Estimated by a model fitted to DFT

Crystal & Functional & Remark & Work of separation (WoS) [J/m^2] \\
\hline
tetragonal CuAu (110)/orthorhombic SrCaSn (100) & surrogate r²SCAN+rVV10 & this method failed a lab check: work of separation & 1.47 \\